# Predictions of a model fitted to DFT for known or invented materials (not first-principles results)

ML-r2SCAN meta-GGA run on Au5Mn2 in C2/c finished: 700–1350 nm absorption cross section per volume of a sphere in water in the small-particle limit = 4.02 μm²/μm³
ML-r2SCAN meta-GGA run on monoclinic Hf11Zr21Si15SnC2 in C2/m finished: 700–1350 nm absorption cross section per volume of a sphere in water in the small-particle limit = 5.68 μm²/μm³